Calculated results with some random noise added

compound  space group  case  method  result
4H-SiC  -  nearest-neighbor pair of a N_C substitution and a N atom occupying a C site  approximate HSE06  binding energy (positive if they attract) (N_C(+1) + N_C(+1) + 2 e⁻ → N_C–N_C(0)) 0.03 eV
wurtzite GaN  P63mc  iron atom occupying a gallium site paired with an indium atom occupying a gallium site  approximate HSE06  binding energy in the neutral charge state -0.78 eV
monoclinic HfO2  -  interstitial Cu and substitutional Ca on the Hf site on neighbouring sites  approximate HSE06  fixed-charge binding energy for Ca_Hf(-2) + Cu_i(+2) → Ca_Hf–Cu_i(0) 1.35 eV